Machine-learning estimates, not calculations

formula & space group & case & method & result \\
\hline
rutile GeO2 & - & As on Ge's site next to W on Ge's site & estimated HSE06 & pair binding energy (As_Ge(+1) + W_Ge(+2) → As_Ge–W_Ge(+3)) -0.6 eV \\
wurtzite GaN & P63mc & Ge at a Ga site paired with Re in place of one Ga atom & estimated HSE06 & energy gain upon Ge_Ga(+1) + Re_Ga(+1) → Ge_Ga–Re_Ga(+2) -0.4 eV \\